Note: every value here is a machine-learned estimate of the named method's result; none was calculated or measured. Some random noise has been added.

With ML-estimated r2SCAN, the interfacial work of separation (both surfaces relaxed, impurity retained by the one that binds it more strongly) for RuAl(110) in contact with Mo2C(111) across an interface containing C at 0.21 monolayer coverage (remark: not checked against measurements) is 3.16 J m⁻².
Note that the ML-estimated r2SCAN+rVV10 work of separation (relaxed separated slabs minus the joined interface, per unit area, with the impurity on its preferred side) for RuAl(110) deposited over a sheet density of 1.1e15 B atoms per cm² on MoC(10-10) (remark: this method has passed no lab check, and failed one on pairs that react) is 4.10 J m⁻².
The ML-estimated r2SCAN+rVV10 value of the relaxed work of separation for the Zn(0001)-on-AlF3(01-12) interface carrying O at a dose of 8.3e14 cm^-2 (remark: this method failed a lab check: a work of adhesion's change between two substrates) is 0.29 J m⁻².
ML-estimated r2SCAN puts the work of separation (relaxed, with the impurity staying on whichever surface gives the lower energy) for the W(110)/Ta-ended tungsten carbide-structured TaN(0001) stack with 6.2 atoms of S per square nanometre between the layers (remark: not checked against measurements) at 1.7 J m⁻².
For the film-substrate work of separation (including relaxation, with the impurity remaining on the surface where it is more stable) of the Au(111)/Ti-ended TiB2(0001) boundary decorated with 9.0e14 atoms/cm² of Si (remark: not checked against measurements), ML-estimated r2SCAN yields 2.49 J m⁻².
In the ML-estimated r2SCAN+rVV10 description of the Cr(110)/YOF(0001) stack with 3.0e14 F atoms per square centimetre between the layers (remark: this method failed a lab check: a work of adhesion's change between two substrates), the relaxed work of separation (cost per unit area of detaching the film, with the impurity on the more favourable face) is 0.6 J m⁻².
Based on ML-estimated r2SCAN+rVV10, the relaxed adhesion energy (work per area to split the interface, minimized over which surface keeps the impurity) for the interface between CoAl(110) and Ta-ended tungsten carbide-structured TaN(10-11) containing 1.2e15 atoms/cm² of C (remark: this method has passed no lab check, and failed one on pairs that react) is estimated at about 3.8 J m⁻².
Q: What is the ML-estimated r2SCAN+rVV10 interfacial work of separation (both surfaces relaxed, impurity retained by the one that binds it more strongly) for the Ag(001)/HfC(001) interface with N at 11.2 atoms per nm² (remark: this method has passed no lab check, and failed one on pairs that react)? A: about 1.54 J m⁻².
With exchange and correlation described by ML-estimated r2SCAN, the interfacial work of separation (both surfaces relaxed, impurity retained by the one that binds it more strongly) for Cu(001) deposited over Cl at an areal density of 12.0 nm^-2 on HfSiO4(101) (remark: not checked against measurements) is about 0.3 J m⁻².
For Os(0001) on B-ended ScB2(0001) with 2/3 ML of Cl between them (remark: this method has passed no lab check, and failed one on pairs that react), the work of separation (relaxed, with the impurity staying on whichever surface gives the lower energy) at the ML-estimated r2SCAN+rVV10 level of theory is 1.0 J m⁻².
Applied to the Sr(001)/Ti-ended TiB2(0001) interface after the addition of an amount of H equivalent to 0.83 ML (remark: this method has passed no lab check, and failed one on pairs that react), ML-estimated r2SCAN+rVV10 gives the work of separation (relaxed separated slabs minus the joined interface, per unit area, with the impurity on its preferred side) as about 1.41 J m⁻².
In the ML-estimated r2SCAN+rVV10 description of a layer of Cu3Au(111) on a substrate of Al-ended Ti2AlN(0001) with P at an areal density of 10.1 nm^-2 sandwiched between them (remark: this method has passed no lab check, and failed one on pairs that react), the relaxed separation work (lower of the values for leaving the impurity on the film or on the substrate) is 1.8 J m⁻².
